Q: What does ML-r²SCAN+rVV10 with HSE06 band edges give for a TiSi2(021) [Cmcm] contact on CaF2(111) [Fm-3m] (remark: this method failed a lab check)?
A: The electron injection barrier is 3.36 eV.

Task: estimate the ML-r²SCAN+rVV10 with HSE06 band edges result for Fm-3m TiN(100) on R-3 CaSnF6(11-20), fit 2 (remark: this method failed a lab check).
Answer: electron injection barrier 0.74 eV

Task: estimate the ML-r²SCAN+rVV10 with HSE06 band edges result for a La2BiO2(101) [I4/mmm] contact on CuSbS2(001) [Pnma] (remark: this method failed a lab check).
Answer: electron injection barrier 0.49 eV

Q: What does ML-r²SCAN+rVV10 with HSE06 band edges give for an Ir(110) [Fm-3m] contact on Ca3WO6(010) [P21/c] (remark: this method failed a lab check)?
A: The electron injection barrier is 1.33 eV.

Task: estimate the ML-r²SCAN+rVV10 with HSE06 band edges result for a ZrSiS(001) [P4/nmm] contact on Zr3GeO8(101) [I-42m], fit 2 (remark: this method failed a lab check).
Answer: electron injection barrier 2.96 eV

Task: estimate the ML-r²SCAN+rVV10 with HSE06 band edges result for an YB4(100) [P4/mbm] contact on CdSe(100) [F-43m] (remark: this method failed a lab check).
Answer: electron injection barrier -0.01 eV

Task: estimate the ML-r²SCAN+rVV10 with HSE06 band edges result for a W(110) [Im-3m] contact on Li2CN2(101) [I4/mmm] (remark: this method failed a lab check).
Answer: electron injection barrier 2.17 eV

Task: estimate the ML-r²SCAN+rVV10 with HSE06 band edges result for a TaN(10-10) [P-62m] contact on CdS(100) [F-43m] (remark: this method failed a lab check).
Answer: electron injection barrier 0.27 eV

Q: What does ML-r²SCAN+rVV10 with HSE06 band edges give for Pbcn FeAl3Si2(001) on R-3m NaTmS2(0001) (remark: this method failed a lab check; 4f levels left out)?
A: The electron injection barrier is 0.79 eV.

Task: estimate the ML-r²SCAN+rVV10 with HSE06 band edges result for a ScRh3(111) [Pm-3m] contact on Al2O3(01-12) [R-3c] (remark: this method failed a lab check).
Answer: electron injection barrier 3.97 eV

Q: What does ML-r²SCAN+rVV10 with HSE06 band edges give for a TiSb2(110) [I4/mcm] contact on InGaSb2(100) [P-4m2] [zincblende (110)] (remark: this method failed a lab check)?
A: The electron injection barrier is -0.02 eV.

Task: estimate the ML-r²SCAN+rVV10 with HSE06 band edges result for a CuSe2(101) [Pnnm] contact on SnO2(100) [P42/mnm], fit 3 (remark: this method failed a lab check).
Answer: electron injection barrier -0.18 eV

Task: estimate the ML-r²SCAN+rVV10 with HSE06 band edges result for an YRh2(110) [Fd-3m] contact on BN(110) [F-43m] (remark: this method failed a lab check).
Answer: electron injection barrier 2.87 eV

Q: What does ML-r²SCAN+rVV10 with HSE06 band edges give for a Ti2GaN(10-10) [P63/mmc] contact on Ge(100) [Fd-3m] (remark: this method failed a lab check)?
A: The electron injection barrier is 0.72 eV.

Task: estimate the ML-r²SCAN+rVV10 with HSE06 band edges result for a RuO2(100) [P42/mnm] contact on MgCN2(01-12) [R-3m] (remark: this method failed a lab check).
Answer: electron injection barrier 3.73 eV

Task: estimate the ML-r²SCAN+rVV10 with HSE06 band edges result for Pmmn Cu3Al(001) on R-3m CuInO2(01-12) (remark: this method failed a lab check).
Answer: electron injection barrier 0.32 eV

Q: What does ML-r²SCAN+rVV10 with HSE06 band edges give for an Au(111) [Fm-3m] contact on GaP(110) [F-43m] (remark: this method failed a lab check)?
A: The electron injection barrier is 1.34 eV.

Q: What does ML-r²SCAN+rVV10 with HSE06 band edges give for Cmcm NbB(111) on P4/nmm Ba2OTe(001) (remark: this method failed a lab check)?
A: The electron injection barrier is 0.31 eV.

Q: What does ML-r²SCAN+rVV10 with HSE06 band edges give for a Nb5Se4(110) [I4/m] contact on CrN(100) [Fm-3m] (remark: this method failed a lab check)?
A: The electron injection barrier is 0.50 eV.

Q: What does ML-r²SCAN+rVV10 with HSE06 band edges give for P-62m TaN(11-20) on Pnma CaSnO3(001) (remark: this method failed a lab check)?
A: The electron injection barrier is 0.81 eV.

Task: estimate the ML-r²SCAN+rVV10 with HSE06 band edges result for a HoRh(110) [Pm-3m] contact on SrCaSn(100) [Pnma] (remark: this method failed a lab check; 4f levels left out).
Answer: electron injection barrier 0.21 eV

Task: estimate the ML-r²SCAN+rVV10 with HSE06 band edges result for a TiSi2(021) [Cmcm] contact on MgAl2O4(110) [Fd-3m] (remark: this method failed a lab check).
Answer: electron injection barrier 3.02 eV

Q: What does ML-r²SCAN+rVV10 with HSE06 band edges give for a Co2Si(100) [Pnma] contact on NiO(100) [Fm-3m] (remark: this method failed a lab check)?
A: The electron injection barrier is 2.44 eV.

Q: What does ML-r²SCAN+rVV10 with HSE06 band edges give for P4/nmm ZrSiS(001) on Fm-3m SrO(100) (remark: this method failed a lab check)?
A: The electron injection barrier is 3.94 eV.

Q: What does ML-r²SCAN+rVV10 with HSE06 band edges give for I4/mcm V5Si3(110) on C2/c Al2Ge2O7(11-1) (remark: this method failed a lab check)?
A: The electron injection barrier is 0.93 eV.

Q: What does ML-r²SCAN+rVV10 with HSE06 band edges give for a Pt(100) [Fm-3m] contact on FeP2(001) [Pnnm], fit 3 (remark: this method failed a lab check)?
A: The electron injection barrier is 0.85 eV.

Q: What does ML-r²SCAN+rVV10 with HSE06 band edges give for a Nb3S4(10-10) [P63/m] contact on BiFeO3(11-20) [R3c] (remark: this method failed a lab check)?
A: The electron injection barrier is 0.89 eV.

Q: What does ML-r²SCAN+rVV10 with HSE06 band edges give for I4/mcm CuAl2(101) on R-3m AgScO2(0001) (remark: this method failed a lab check)?
A: The electron injection barrier is 1.87 eV.

Task: estimate the ML-r²SCAN+rVV10 with HSE06 band edges result for a Pd(110) [Fm-3m] contact on BaTiO3(010) [Amm2] (remark: this method failed a lab check).
Answer: electron injection barrier 0.66 eV

Task: estimate the ML-r²SCAN+rVV10 with HSE06 band edges result for a ScPd3(100) [Pm-3m] contact on AgCd2GaS4(100) [Pmn21] (remark: this method failed a lab check).
Answer: electron injection barrier 0.49 eV

Q: What does ML-r²SCAN+rVV10 with HSE06 band edges give for a MgAg(110) [Pm-3m] contact on LiAlSi(110) [F-43m] (remark: this method failed a lab check)?
A: The electron injection barrier is 0.11 eV.

Q: What does ML-r²SCAN+rVV10 with HSE06 band edges give for a NiGe(101) [Pnma] contact on PtO2(010) [Pnnm] (remark: this method failed a lab check)?
A: The electron injection barrier is 0.95 eV.